junction between Sr0.5Pb0.5Hf0.5Ti0.5O3 and K0.5Ag0.5SbO3 (substrate: NdGaO3(001)); an ML model of a dielectric-dependent hybrid + spin-orbit coupling (remark: this method failed a lab check); electron barrier from the first layer into the second -2.7 eV
junction between Ca0.5Pb0.5Zr0.25Hf0.75O3 and BaHf0.75Sn0.25O3 (substrate: LaAl0.75In0.25O3(001)); an ML model of a dielectric-dependent hybrid + spin-orbit coupling (remark: this method failed a lab check); electron barrier from the first layer into the second 0.3 eV
junction between Ba0.5Pb0.5TiO3 and La0.5Y0.5AlO3 (substrate: LaAlO3(001)); an ML model of a dielectric-dependent hybrid + spin-orbit coupling (remark: this method failed a lab check); electron barrier from the first layer into the second 3.0 eV
BaZrO3/Ba0.5Ca0.5Zr0.25Hf0.75O3 on KNbO3(001); an ML model of a dielectric-dependent hybrid + spin-orbit coupling (remark: this method failed a lab check); electron barrier from the first layer into the second 0.6 eV
β-Al0.5In0.25Ga1.25O3/β-Al1.25Ga0.75O3 on β-Al0.75Ga1.25O3(001); an ML model of a dielectric-dependent hybrid + spin-orbit coupling (remark: this method failed a lab check); electron barrier from the first layer into the second 1.0 eV
PbZr0.25Hf0.75O3/SrSnO3 on PrScO3(001); an ML model of a dielectric-dependent hybrid + spin-orbit coupling (remark: this method failed a lab check); electron barrier from the first layer into the second -0.4 eV
junction between SrSnS3 and K0.5Na0.5NbO3 (substrate: SrTiO3(001)); an ML model of a dielectric-dependent hybrid + spin-orbit coupling (remark: this method failed a lab check); electron barrier from the first layer into the second -0.4 eV
junction between β-Al1.25Ga0.75O3 and β-Al0.75In0.25GaO3 (substrate: β-Al0.5Ga1.5O3(001)); an ML model of a dielectric-dependent hybrid + spin-orbit coupling (remark: this method failed a lab check); electron barrier from the first layer into the second -0.7 eV
junction between β-Al0.25In0.5Ga1.25O3 and β-Al0.25Ga1.75O3 (substrate: β-Ga2O3(−201)); an ML model of a dielectric-dependent hybrid + spin-orbit coupling (remark: this method failed a lab check); electron barrier from the first layer into the second 0.2 eV
junction between β-Al0.25Ga1.75O3 and β-Al0.25In0.5Ga1.25O3 (substrate: β-Ga2O3(001)); an ML model of a dielectric-dependent hybrid + spin-orbit coupling (remark: this method failed a lab check); electron barrier from the first layer into the second -0.4 eV
β-Al1.25In0.25Ga0.5O3/β-Al1.25Ga0.75O3 on β-Al0.75Ga1.25O3(−201); an ML model of a dielectric-dependent hybrid + spin-orbit coupling (remark: this method failed a lab check); electron barrier from the first layer into the second 0.3 eV
junction between β-Al0.5Ga1.5O3 and β-Al0.5In0.25Ga1.25O3 (substrate: β-In0.25Ga1.75O3(010)); an ML model of a dielectric-dependent hybrid + spin-orbit coupling (remark: this method failed a lab check); electron barrier from the first layer into the second -0.2 eV
K0.5Ag0.5NbO3/KTa0.5Nb0.5O3 on KTaO3(001); an ML model of a dielectric-dependent hybrid + spin-orbit coupling (remark: this method failed a lab check); electron barrier from the first layer into the second 0.2 eV
junction between β-Al1.25Ga0.75O3 and β-Ga2O3 (substrate: β-Al1.5In0.25Ga0.25O3(010)); an ML model of a dielectric-dependent hybrid + spin-orbit coupling (remark: this method failed a lab check); electron barrier from the first layer into the second -1.3 eV
junction between Ba0.5Sr0.5Zr0.5Hf0.5O3 and AgTaO3 (substrate: La0.5Bi0.5ScO3(001)); an ML model of a dielectric-dependent hybrid + spin-orbit coupling (remark: this method failed a lab check); electron barrier from the first layer into the second -1.6 eV
junction between LaAl0.5Sc0.5O3 and PbTiO3 (substrate: La0.5Y0.5ScO3(001)); an ML model of a dielectric-dependent hybrid + spin-orbit coupling (remark: this method failed a lab check); electron barrier from the first layer into the second -2.8 eV